Surrogate-model predictions

Compound	Symmetry	System	Method	Remark	Result
ZnGaInO4	P2/m	beryllium substituting for gallium paired with interstitial fluorine (Be_Ga–F_i), an ordered alloy	ML-estimated HSE06	shallow levels aren't counted	(-/2-) defect level below the bottom of the conduction band 1.18 eV
monoclinic HfO2	-	bromine substituting for oxygen paired with yttrium substituting for hafnium (Br_O–Y_Hf)	ML-estimated HSE06	shallow levels aren't counted	(0/-) defect level below the bottom of the conduction band 0.33 eV
cubic Y2O3	Ia-3	sulfur substituting for oxygen paired with tantalum substituting for yttrium (S_O–Ta_Y)	ML-predicted HSE06	shallow levels aren't counted	(0/-) defect level below the bottom of the conduction band 0.41 eV
monoclinic Ga2O3	-	gallium self-interstitial paired with the gallium self-interstitial (Ga_i–Ga_i)	estimated HSE06	shallow levels aren't counted	(2+/0) defect level below the bottom of the conduction band 0.16 eV
Si2N2O	Cmc2_1	scandium substituting for silicon paired with a nitrogen vacancy (Sc_Si–V_N)	ML-predicted HSE06	shallow levels aren't counted	(0/-) defect level below the bottom of the conduction band 2.64 eV
monoclinic ZrO2	P2_1/c	arsenic substituting for zirconium paired with cadmium substituting for zirconium (As_Zr–Cd_Zr)	surrogate HSE06	shallow levels aren't counted	(0/-) defect level below the bottom of the conduction band 4.11 eV
diamond cubic Si	Fd-3m	Au on Si's site next to Pt on Si's site	ML-HSE06	shallow levels aren't counted	(-/2-) defect level below the bottom of the conduction band 0.1 eV
bixbyite In2O3	Ia-3	Fe on In's site next to interstitial O	estimated HSE06	shallow levels aren't counted	(0/-) defect level below the bottom of the conduction band 0.25 eV
InP	-	beryllium substituting for indium paired with iron substituting for indium (Be_In–Fe_In)	surrogate HSE06	shallow levels aren't counted	(-/2-) defect level below the bottom of the conduction band 0.31 eV
zinc-blende SiGe	F-43m	I on Ge's site next to La on Si's site, an ordered alloy	estimated HSE06	shallow levels aren't counted	(2+/+) defect level below the bottom of the conduction band 0.35 eV
alpha-BeO	-	lutetium substituting for beryllium paired with a beryllium vacancy (Lu_Be–V_Be)	ML-predicted HSE06	shallow levels aren't counted	(+/0) defect level below the bottom of the conduction band 8.03 eV
wurtzite AlN	P63mc	Al on N's site next to Ge on Al's site	surrogate HSE06	shallow levels aren't counted	(2-/3-) defect level below the bottom of the conduction band 0.23 eV
CdTe	-	copper substituting for cadmium paired with molybdenum substituting for cadmium (Cu_Cd–Mo_Cd)	ML-estimated HSE06	shallow levels aren't counted	(0/-) defect level below the bottom of the conduction band 0.46 eV
alpha-quartz SiO2	-	rhenium substituting for silicon paired with zinc substituting for silicon (Re_Si–Zn_Si)	ML-HSE06	shallow levels aren't counted	(+/0) defect level below the bottom of the conduction band 5.94 eV
GaN	-	interstitial beryllium paired with interstitial vanadium	estimated HSE06	shallow levels aren't counted	(4+/3+) defect level below the bottom of the conduction band 1.88 eV
BN	F-43m	sodium substituting for boron paired with interstitial potassium (Na_B–K_i)	surrogate HSE06	shallow levels aren't counted	(0/-) defect level below the bottom of the conduction band 4.34 eV